{"formula": "S13H21NO3", "sg": "P2_1", "xc": "ML-r2SCAN with spin–orbit coupling", "VB spin splitting [meV]": 0.06}
{"formula": "Y4AlSbTe9", "sg": "Aea2", "xc": "ML-r2SCAN with spin–orbit coupling", "VB spin splitting [meV]": 45.06}
{"formula": "Y6Ho2Bi2S15 (yttrium holmium bismuth sulfide)", "sg": "P-1", "xc": "ML-r2SCAN with spin–orbit coupling", "VB spin splitting [meV]": 0.00}
{"formula": "Fr3Ca2AuSb2 (francium calcium gold antimonide)", "sg": "R-3m", "xc": "ML-r2SCAN with spin–orbit coupling", "VB spin splitting [meV]": 0.00}
{"formula": "Ca3PbTi4O12 (calcium lead titanium oxide)", "sg": "Pm", "xc": "ML-r2SCAN with spin–orbit coupling", "VB spin splitting [meV]": 0.55}
{"formula": "CsNbSBr4", "sg": "C2", "xc": "ML-r2SCAN with spin–orbit coupling", "VB spin splitting [meV]": 30.67}
{"formula": "La6Zn2O6Te2Se3", "sg": "Imm2", "xc": "ML-r2SCAN with spin–orbit coupling", "VB spin splitting [meV]": 0.00}
{"formula": "CuSrO4 (copper strontium oxide)", "sg": "Cmcm", "xc": "ML-r2SCAN with spin–orbit coupling", "VB spin splitting [meV]": 0.00}
{"formula": "Cu5Au3S4 (copper gold sulfide)", "sg": "P1", "xc": "ML-r2SCAN with spin–orbit coupling", "VB spin splitting [meV]": 10.27}
{"formula": "La18H30Pd6N4O18S2", "sg": "P-1", "xc": "ML-r2SCAN with spin–orbit coupling", "VB spin splitting [meV]": 0.00}
{"formula": "GdAsO4", "sg": "P21", "xc": "ML-r2SCAN with spin–orbit coupling", "VB spin splitting [meV]": 1.18}
{"formula": "Ca17H16O", "sg": "P21", "xc": "ML-r2SCAN with spin–orbit coupling", "VB spin splitting [meV]": 0.10}